Estimates for ideal, clean interfaces

PrMg(100)/LaMg(100) stack
functional: ML-estimated r²SCAN+rVV10
work of separation: 1.8 J m⁻²